Machine-learning estimates, not calculations

- cadmium telluride (111)B/indium antimonide (111)A junction: ML-predicted r2SCAN+rVV10 work of separation per unit area 1.09 J m⁻²
- Pmmn Cu3Ge(100) on P6/mmm TiB2(0001): ML-predicted r2SCAN+rVV10 work of separation per unit area 4.31 J m⁻²
- platinum diphosphide (100)/lead fluorobromide (001) junction: ML-predicted r2SCAN+rVV10 work of separation per unit area 0.64 J m⁻²
- copper germanium telluride (010)/ScPd3 (100) junction: ML-predicted r2SCAN+rVV10 work of separation per unit area 1.89 J m⁻²
- yttrium monosilicide (111)/ruthenium aluminide (100) junction: ML-predicted r2SCAN+rVV10 work of separation per unit area 5.05 J m⁻²
- dihafnium silicide (101)/bismuth diselenide (10-1) junction: ML-predicted r2SCAN+rVV10 (remark: this method failed a lab check: work of separation) work of separation per unit area 2.87 J m⁻²
- sodium (110)/PrMg (100) junction: ML-predicted r2SCAN+rVV10 work of separation per unit area 0.66 J m⁻²
- Zr5Te4 (110)/ruthenium monosilicide (110) junction: ML-predicted r2SCAN+rVV10 (remark: this method failed a lab check: work of separation) work of separation per unit area 1.54 J m⁻²
- R-3c AlF3(01-12) on Pnma Ca2Sn(100): ML-predicted r2SCAN+rVV10 work of separation per unit area 0.76 J m⁻²
- P63/mmc Ta3AlC2(0001) on P21/c ZnAs2(100): ML-predicted r2SCAN+rVV10 (remark: this method failed a lab check: work of separation) work of separation per unit area 2.14 J m⁻²
- iridium triantimonide (110)/ruthenium monosilicide (110) junction: ML-predicted r2SCAN+rVV10 work of separation per unit area 2.59 J m⁻²
- PdHg (101)/Nb2AlC (10-10) junction: ML-predicted r2SCAN+rVV10 work of separation per unit area 1.93 J m⁻²
- rhodium silicide (111)/yttrium hexaboride (111) junction: ML-predicted r2SCAN+rVV10 work of separation per unit area 2.68 J m⁻²
- magnesium chloride (0001)/ilmenite-type calcium stannate (0001) junction: ML-predicted r2SCAN+rVV10 work of separation per unit area 0.29 J m⁻²
- zirconium nitride (100)/HoMg (100) junction: ML-predicted r2SCAN+rVV10 work of separation per unit area 2.13 J m⁻²
- Fm-3m Pd(100) on P63/mmc ScTe(10-10): ML-predicted r2SCAN+rVV10 work of separation per unit area 2.14 J m⁻²